Estimates, from a fitted model

# ML-estimated linear thermal expansion coefficient [10⁻⁶/K]; ML-estimated volume per atom [Å³ per atom]
Eu₃V₃Ga₆H₁₃: 18.0, 12.02
Nd₂C₂N₄O: 12.0, 13.28
Er₅S₈: 10.3, 22.9
K3Li6Al2P5O20: 19.1, 12.07
CuIn₂Sb₃: 9.2, 29.6
tantalum monosulfide: 8.8, 15.57
SiO₁.₂₅Se₀.₇₅: 10.4, 19.89
FeMgMo: 10.9, 15.39
CrBiSeS₆: 13.4, 22.6
Rb₃ZnH₅: 28.5, 20.6
BeZn₄S₅: 7.5, 18.58
V5(GeP)2 [Cmce]: 11.1, 13.64
B2MoO6: 21.9, 11.89
HClO₄: 46.6, 12.62
Tm2CN2O2: 7.4, 13.39
KRhO₂: 11.2, 12.77
As₀.₅₆Cu₁.₄₄: 19.0, 13.61
KAlTiO₄: 10.5, 15.73
S0.98Te0.02F6: 37.1, 13.77
BeFe(SiO₃)₂: 7.1, 10.28
Co₃.₆Fe₀.₄N: 12.0, 10.30
ScN₀.₉₅As₀.₀₅: 8.8, 11.69
hexagonal Re₀.₉₅Fe₀.₀₅ [P6₃/mmc, no. 194]: 6.4, 14.55
AgBiS1.51Se0.49: 17.5, 23.2
Co4GeC4: 9.3, 9.52
Ir₀.₄Mn₀.₆: 11.1, 13.81
tetragonal Hf₃Al₀.₄Si₁.₆ [P4/mbm, no. 127]: 8.8, 18.28
Zn₂Re₂O₇: 5.9, 10.90
cubic Gd₂MnO₄ [Fd3̄m, no. 227]: 7.9, 14.25
TiGaCl₆: 24.8, 25.5
Yb₃Ho₂Pd₄: 15.4, 22.6
V₀.₆Cr₀.₄C₀.₈₇: 8.2, 9.25